Neural-network predictions (not first-principles results)

[ML-r2SCAN+rVV10] V2MnTe6 (C2/m): shear modulus = 16 GPa
[ML-r2SCAN+U] Ga2CrSr4O10 (P1): shear modulus = 33 GPa
[ML-r2SCAN+rVV10] La6BP2 (P-62m): shear modulus = 23 GPa
[ML-r2SCAN+rVV10] BiB2BrO7 (P321): shear modulus = 36 GPa